# Estimates from a network trained on simulations for materials that may not exist

We ran ML-DFT (r2SCAN) on Sc2ZrGa2 [P4/mbm] and found that its crystal binding energy relative to isolated atoms is 4.43 eV per atom. We ran ML-r2SCAN+rVV10 on Fe2 Nb1 S8 Ta1 [#31] and found that its crystal binding energy relative to isolated atoms is 4.94 eV per atom.